Surrogate-model predictions

[ML-predicted HSE06] 2H-WS2, first-neighbour pair formed by Mg substituting for W and a single F atom replacing S: charge-neutral pair binding energy = 2.42 eV
[surrogate HSE06] diamond cubic Si [Fd-3m], Sb_Si-Zn_Si complex: complex binding energy, Sb_Si(+1) + Zn_Si(-2) → Sb_Si–Zn_Si(-1) = 1.2 eV
[ML-estimated HSE06 hybrid DFT] 4H-SiC [P63mc], Be on Si's site next to vanadium (V, which isn't a vacancy) on Si's site: binding energy E_b (Be_Si′′ + vanadium_Si′ ⇌ (Be_Si-vanadium_Si)′′′, energy released on pairing) = -0.84 eV
[ML-estimated hybrid DFT (HSE06)] cubic SZn, vanadium interstitial defect neighboring an Ag-for-Zn substitution: binding energy of the complex (neutral pair from neutral constituents, positive = bound) = 3.11 eV
[ML-HSE06] InGaZnO4 [P2/m], Ta-on-Ga substitution immediately neighbouring the Si_Zn substitutional defect, an ordered alloy: pair binding energy at total charge +2 = -0.76 eV
[ML-estimated HSE06] β-Ga2O3, P_Ga-S_O pair: binding energy in the neutral charge state = 0.33 eV
[surrogate HSE06] rutile SnO2 [P42/mnm], Ca on Sn's site next to interstitial N: stabilization energy of the pair in Ca_Sn(0) + N_i(+3) → Ca_Sn–N_i(+3) = 1.95 eV
[ML-estimated HSE06] wurtzite GaN, nearest-neighbor pair of an extra, interstitial chlorine atom and an extra, interstitial chlorine atom: binding energy of the pair in charge state +2 = 0.34 eV
[estimated HSE06] h-BN, 1NN complex of Cl at a site normally held by N with one Ga atom in place of a host N atom: binding energy at E_F = the valence band's top = -1.66 eV
[ML-predicted HSE06] diamond, interstitial N directly beside Ru on the C sublattice: pair binding energy for a Fermi level at the valence band's top = 0.47 eV
[ML-estimated HSE06] bixbyite Y2O3, Se in place of one O atom beside a Ca atom occupying an Y site: binding energy (positive if they attract) (Ca_Y(0) + Se_O(+4) → Ca_Y–Se_O(+4)) = 1.6 eV
[estimated HSE06] rutile GeO2, vacancy of Ge next to a vacancy of Ge: binding energy of the pair in charge state -2 = 1.64 eV